Output of a DFT surrogate for materials that may not exist

1. C16H12F3VO2 (P1, no. 1): ML-r2SCAN+rVV10 estimated band gap 2.09 eV
2. titanium strontium telluride TiSrTe3 (Pc, no. 7): ML-r2SCAN+rVV10 estimated band gap 0.00 eV
3. Ba3Co4Sn2 (C2/m): ML-r²SCAN estimated band gap 0.00 eV
4. Al6Ga6Ru5Rh5 (Immm): ML-r²SCAN estimated band gap 0.00 eV
5. Mg-Ag-Au compound Mg5AgAu2 (Pbam, no. 55): ML-r²SCAN estimated band gap 0.00 eV
6. ScAg2SbO5 (Imm2, no. 44): ML-r2SCAN+rVV10 estimated band gap 0.76 eV
7. TaNi6P4PtPb2 (Pmm2): ML-r²SCAN estimated band gap 0.00 eV
8. calcium lanthanum gold selenide CaLaAuSe3 (Cmcm, no. 63): ML-r2SCAN+rVV10 estimated band gap 1.58 eV
9. magnesium cadmium tin silicide Mg3CdSn3Si2 (P-62m, no. 189): ML-r²SCAN estimated band gap 0.00 eV
10. sodium yttrium thallium fluoride Na4YTl3F16 (I4_1/a, no. 88): ML-rVV10 estimated band gap 3.40 eV
11. CdMg7B16Ge8N32 (I-42m, no. 121): ML-r2SCANh estimated band gap 4.51 eV
12. gallium barium nitride GaBa8N4 (I4/m, no. 87): ML-r²SCAN estimated band gap 0.00 eV
13. La-Lu-Ga compound La2Lu6Ga (I4/mmm, no. 139): ML-r²SCAN estimated band gap 0.00 eV
14. strontium iridium germanide Sr2IrGe (Amm2, no. 38): ML-r2SCAN+D4 estimated band gap 0.00 eV
15. nickel scandium gallium sulfide NiScGaS4 (P2/c, no. 13): ML-r2SCAN+rVV10 estimated band gap 0.91 eV
16. SiGe4P3Ru18Rh6 (Imm2): ML-r²SCAN estimated band gap 0.00 eV
17. Ba-Sr-Al compound BaSrAl17 (R3m, no. 160): ML-r²SCAN estimated band gap 0.00 eV
18. Cd2TaSb2I5O5 (P4_2, no. 77): ML-r2SCAN+rVV10 estimated band gap 1.79 eV
19. Hf2GaAsN (P21/m): ML-r2SCAN+rVV10 estimated band gap 0.00 eV
20. Dy3SiTe2 (I4/mmm, no. 139): ML-GGA-PBEsol (remark: 4f levels left out) estimated band gap 0.00 eV
21. TaWY6 (Pmm2): ML-r²SCAN estimated band gap 0.00 eV
22. PdNiFeAl4Y3 (P2_1/m, no. 11): ML-r²SCAN estimated band gap 0.00 eV
23. Ga3In3Te4As2 (P4/mmm, no. 123): ML-GGA-PBEsol estimated band gap 0.00 eV
24. rubidium cobalt oxide Rb3CoO3 (P-1, no. 2): ML-r2SCAN+U estimated band gap 2.23 eV